Values estimated by a neural network for possibly hypothetical materials (not calculations)

ZrTiNi2Sn2 (Pm), Al on Ti's site by ML-r2SCAN with HSE06 band edges (remark: further charges may be stable) => E(-/0) - E$_{VBM}$ 0.09 eV
In$_{2}$Si$_{3}$Ge$_{6}$N$_{14}$ (Imm2, orthorhombic), point defect Ge$_{\mathrm{i}}$, under the most favorable growth conditions for the defect by ML-r2SCAN with HSE06 band edges (remark: further charges may be stable) => formation energy for E$_{F}$ in the middle of the band gap 3.87 eV
Ta$_{21.3}$Ba$_{7.6}$Nb$_{2.9}$O$_{68.2}$ glass by ML-DFT (r2SCAN) (remark: a learned potential made the glass) => DC dielectric constant 17.0
CaCd$_{3}$Cu$_{2}$SnO$_{7}$ (C2/m, monoclinic), absolute temperature 300 K by ML-DFT (r2SCAN) => κ$_{lat}$ without phonon-isotope scattering 9.3 W/m-K
amorphous As77Y23 oxynitride with 9% N by an ML model of a learned potential => mass per unit volume 4.16 g/cc
Ba$_{2}$CeO$_{4}$ (P$\bar{6}$2m, hexagonal), point defect Be$_{\mathrm{i}}$, under the most favorable growth conditions for the defect by ML-r2SCAN with HSE06 band edges (remark: further charges may be stable) => formation energy for E$_{F}$ in the middle of the band gap -0.41 eV
amorphous Hf29Ti28Co22Sc21 oxide by ML-r2SCAN with HSE06's shift (remark: a learned potential made the glass; this method failed a lab check) => estimated Tauc band gap 4.23 eV
Hf$_{12}$AlIn$_{2}$N$_{6}$ (C2, monoclinic) by ML-DFT (r2SCAN) => B$_{0}$ 172 GPa